Surrogate-model predictions

At the estimated HSE06 level, the Li_i defect in the first coordination shell of Y substituting for Ca in CaF2 (space group Fm-3m) (remark: shallow levels aren't counted) shows a thermodynamic charge transition level (+2/0) from the valence band of 8.01 eV.

According to ML-estimated HSE06, the Al_Ga-Mn_i pair in beta-Ga2O3 (space group C2/m) (remark: shallow levels aren't counted) has a location of ε(+2/+1) above the valence band edge of 2.65 eV.

At the ML-predicted HSE06 level, the Cu_Ge-H_i pair in hexagonal GeO2 (remark: shallow levels aren't counted) shows a thermodynamic -1/-2 level above the valence band of 3.23 eV.

At the ML-predicted HSE06 level, a Na atom occupying an Al site next to O at a N site in wurtzite AlN (remark: shallow levels aren't counted) shows a thermodynamic 0/-1 level above the valence band of 1.19 eV.

According to estimated HSE06, In at a site normally held by La as a nearest neighbour of a single W atom replacing La in rhombohedral LaAlO3 (remark: shallow levels aren't counted) has a transition level above valence band (+1/0) of 4.1 eV.

According to estimated HSE06, Hf in place of one Si atom next to S on the O site in alpha-quartz SiO2 (remark: shallow levels aren't counted) has a E(+1/0) − E_VBM of 2.15 eV.

According to estimated HSE06, the first-neighbour pair formed by a single Ni interstitial and a single H interstitial in diamond cubic Si (space group Fd-3m) (remark: shallow levels aren't counted) has a transition level above valence band (+1/-1) of 0.63 eV.

At the ML-predicted HSE06 level, a complex of an extra Fe atom between lattice sites and substitutional Ag on the In site at nearest-neighbour separation in bixbyite In2O3 (remark: shallow levels aren't counted) shows a transition level above valence band (+1/0) of 1.64 eV.

According to ML-HSE06, B replacing a Hf atom paired with Mg replacing a Hf atom in HfZrO4 (space group Pc) (an ordered alloy) (remark: shallow levels aren't counted) has a transition level above valence band (0/-1) of 1.27 eV.

According to surrogate HSE06, the nearest-neighbour pair of the P-on-Se substitution and one S atom in place of a host Se atom in bulk 2H-WSe2 (remark: shallow levels aren't counted) has a transition level above valence band (0/-1) of 0.12 eV.

At the ML-HSE06 level, the Cu_Ga substitutional defect in the first coordination shell of the C_i defect in zinc-blende GaAs (remark: shallow levels aren't counted) shows a (0/-1) level measured from the valence band maximum of 0.78 eV.

According to surrogate HSE06, Al on Hf's site next to interstitial K in monoclinic HfO2 (remark: shallow levels aren't counted) has an energy of the +1/0 transition above the valence band top of 0.62 eV.

According to ML-estimated HSE06, the complex formed by Ge at the Si position and the vanadium interstitial in 3C-CSi (remark: shallow levels aren't counted) has a (+/0) CTL above the VBM of 2.01 eV.

At the ML-predicted HSE06 level, the H interstitial next to Br on the N sublattice in h-BN (space group P63/mmc) (remark: shallow levels aren't counted) shows a +3/+1 ionization level above the VBM of 0.39 eV.

According to ML-HSE06, Sn on Ga's site next to interstitial F in wurtzite GaN (space group P63mc) (remark: shallow levels aren't counted) has a +2/0 level relative to the VBM of 0.12 eV.